Formula & Symmetry & System & Method & Remark & Ionization energy [eV] \\
\hline
Ca2 Mo1 O6 Ta1(10$\bar{1}$) surface & P2$_1$/c, No. 14 & - & ML-r2SCAN+U & - & 4.1 \\
As1 Nb2 O10 P1 Sn2(100) surface & Cm, No. 8 & - & ML-r2SCAN & - & 6.5 \\
Ag1 Cr1 O6 Ta2(111) surface & C2/m, No. 12 & - & ML-r2SCAN & - & 4.7 \\
Zn2SnSb2I2 & P-4m2 & (001) surface & ML-r2SCAN+rVV10 & - & 5.4 \\
I3 O9 Y1(10$\bar{2}$) surface & P2$_1$/c, No. 14 & - & ML-r2SCAN+rVV10 & - & 6.9 \\
Ba3 O4 Zn1(021) surface & Pmm2, No. 25 & - & ML-r2SCAN & - & 3.0 \\
Gd2 Mo1 O5(100) surface & C2/m, No. 12 & - & ML-r2SCAN+rVV10 & - & 3.5 \\
Cs6Ac6U3Hg2Te4Se18 & C2 & (100) surface & ML-r2SCAN+rVV10 & - & 4.0 \\
Ca1 Ni1 O12 Ta4(100) surface & Cmmm, No. 65 & - & ML-r2SCAN & - & 7.0 \\
Ba4 Si1 Te2(116) surface & I$\bar{4}$2d, No. 122 & - & ML-r2SCAN+rVV10 & - & 2.9 \\
Cs1 Pr1 Te2(10$\bar{1}$4) surface & R$\bar{3}$m, No. 166 & - & ML-r2SCAN+rVV10 & 4f levels left out & 4.5 \\
As1 Bi1 La2 Pd2(221) surface & F$\bar{4}$3m, No. 216 & - & ML-r2SCAN+rVV10 & - & 3.5 \\
Ba3 Mg5 Mn8 O24(011) surface & Pmc2$_1$, No. 26 & - & ML-r2SCAN+U & - & 5.2 \\
Ho1 S4 Sr1 Y1(100) surface & Pnma, No. 62 & - & ML-r2SCAN & 4f levels left out & 5.0 \\
Ga4 Mn4 Se5 Te5(010) surface & P$\bar{1}$, No. 2 & - & ML-r2SCAN+rVV10 & - & 5.3 \\
C32H32N2O4S4 & P-1 & (010) surface & ML-r2SCAN+rVV10 & - & 4.6 \\